Estimated by a model fitted to DFT

When GeS(100) [Pnma] with a ZrO2(111) [Fm-3m] overlayer is calculated with ML-r2SCAN+rVV10, the work of separation is 0.4 J/m². We ran ML-r2SCAN+rVV10 on Gd3NbO7(100) [Cmcm] with a Cu2GeS3(010) [Cc] overlayer and found that its work of separation is 1.2 J/m². When Fm-3m Cu(100) on P-1 HfZrO4(001) [baddeleyite (001)] is calculated with ML-r2SCAN+rVV10 (remark: this method failed a lab check: work of separation), the work of separation is 1.4 J/m². We ran ML-r2SCAN+rVV10 on Na3As(0001) [P6_3/mmc] with a Cu(100) [Fm-3m] overlayer (remark: this method failed a lab check: work of separation) and found that its work of separation is 1 J/m².